Surrogate-model predictions

| Formula | Symmetry | Case | Functional | Complex binding energy (positive means attraction) for (S_O-Ni_i) (q = -3) from S_O (q = -1) + Ni_i (q = -2) [eV] |
|---|---|---|---|---|
| HfO2 | Pca21 | S on O's site next to interstitial Ni | ML-predicted DFT-HSE06 | 0.67 |